# Learned estimates of DFT results for known or invented materials (not calculations)

Crystal & Space group & Theory & Result \\
\hline
ordered TiSe$_{0.5}$Te$_{0.5}$ & R3m, no. 160 & ML-r2SCAN & predicted band gap E$_{g}$ 0.0 eV \\
Ni1 Pb3 & I4cm, no. 108 & ML-r2SCAN & E$_{f}$ 0.1 eV/atom \\
TaBO$_{4}$ (110) [I4$_{1}$/amd]/P (010) [Cmce] interface & - & ML-r2SCAN+rVV10 with HSE06 band edges & valence band offset (TaBO$_{4}$ relative to P) -4.7 eV \\
B2 Sn3 Tb1 & R$\bar{3}$, no. 148 & ML-r2SCAN & E$_{f}$ -0.2 eV/atom \\